# Approximate values from a learned model for real and hypothetical materials (not simulated directly)

Calculations on the (33-1) surface of PaPt5Ga (C2/c) with ML-r2SCAN meta-GGA yield a work function of 4.7 eV.
Calculations on the (11-22) surface of Cu5Sn3 (P63/mcm) with ML-r2SCAN meta-GGA yield a work function of 4.4 eV.
With ML-r2SCAN meta-GGA, we obtain for the (10-1) RuGe3 surface (Pm) a work function of 4.6 eV.
Calculations on the (10-17) ZrCu4N5 surface (R-3m) with ML-r2SCAN meta-GGA yield a work function of 4.8 eV.
With ML-r2SCAN meta-GGA, we obtain for the (11-21) LiNb2B6 surface (P6/mmm) a work function of 4.4 eV.
With ML-DFT (PBEsol), we obtain for the (100) Pt3Bi2Sb surface (Cmcm) a work function of 4.4 eV.
With ML-r2SCAN meta-GGA, we obtain for the (110) TaC surface (Fm-3m) a work function of 3.7 eV.
Calculations on the (112) YbGa4CuNiAu6 surface (Cmcm) with ML-r2SCAN meta-GGA yield a work function of 4.4 eV.